formula; space group; functional; result
cubic Cs₂CrF₆; No. 225; ML-r2SCAN+U; average phonon frequency 238 cm^-1
cubic V₆CoPd; No. 200; ML-r2SCAN; v_F,rms 2.0 ×10⁵ m/s
monoclinic Mn₆Zn₁₄Ga₂Fe₃Ni₃; No. 11; ML-r2SCAN; density of states at the Fermi energy including spin-orbit interaction 0.38 per eV per atom
orthorhombic C₄H₆AgN₃; No. 33; ML-r2SCAN+rVV10; hole effective mass along c 2.3 m_e